# A fitted model's guesses for known or invented materials

1. As1 Au1 Ba1 Sr1 (space group F-43m): ML-r2SCAN+rVV10 band gap pressure coefficient -14 meV/GPa
2. Al1 O2 Se1 Y1 (space group P4mm): ML-r2SCAN band gap pressure coefficient 54 meV/GPa
3. Cd1 I2 O6 (space group P2$_{1}$): ML-r2SCAN band gap pressure coefficient -48 meV/GPa
4. Ag1 F7 Mn4 (space group Imm2): ML-r2SCAN band gap pressure coefficient 0 meV/GPa
5. HfOSe (space group P4/nmm): ML-r2SCAN band gap pressure coefficient -26 meV/GPa
6. RbInCr4Se8 (space group F-43m): ML-r2SCAN band gap pressure coefficient 0 meV/GPa
7. Bi1 Co1 O6 Pr2 (space group P2$_{1}$/c): ML-r2SCAN+U (remark: 4f levels left out) band gap pressure coefficient -4 meV/GPa
8. Ag2 B2 O3 Se1 (space group C2): ML-r2SCAN band gap pressure coefficient 24 meV/GPa
9. TlMnTb3S6 (space group P31c): ML-r2SCAN (remark: 4f levels left out) band gap pressure coefficient -65 meV/GPa
10. MgRh2O4 (space group Fd-3m): ML-r2SCAN+U band gap pressure coefficient 9 meV/GPa
11. Ge1 In2 Pt1 S5 (space group C2/m): ML-r2SCAN+rVV10 band gap pressure coefficient -28 meV/GPa
12. As1 F1 O4 Zr1 (space group C2/m): ML-r2SCAN band gap pressure coefficient 42 meV/GPa
13. Sb1 Se3 Y1 (space group P2$_{1}$/m): ML-r2SCAN+rVV10 band gap pressure coefficient -68 meV/GPa
14. As1 Ba1 Be1 Ca1 Sb1 (space group Cmc2$_{1}$): ML-r2SCAN+rVV10 band gap pressure coefficient -43 meV/GPa
15. Ca1 Mg1 O8 W2 (space group I-4m2): ML-r2SCAN band gap pressure coefficient -6 meV/GPa
16. BaCaV2O7 (space group Pnma): ML-r2SCAN band gap pressure coefficient 7 meV/GPa
17. Al7 Cu1 O13 Zn2 (space group R3m): ML-r2SCAN band gap pressure coefficient 25 meV/GPa
18. O21 Rb7 Sr9 (space group Cmcm): ML-r2SCAN+U band gap pressure coefficient -6 meV/GPa
19. F6 Li1 Sr1 Tl1 (space group P312): ML-r2SCAN band gap pressure coefficient 28 meV/GPa
20. Hf1 O9 Sn2 Sr3 (space group P-3m1): ML-r2SCAN band gap pressure coefficient 73 meV/GPa
21. Ir1 K1 Se2 (space group P-3m1): ML-r2SCAN band gap pressure coefficient 16 meV/GPa
22. Ge14 H18 N4 O4 P2 (space group P-1): ML-r2SCAN+rVV10 band gap pressure coefficient -150 meV/GPa
23. Gd7 In1 O24 Y8 (space group Imm2): ML-r2SCAN+rVV10 band gap pressure coefficient 15 meV/GPa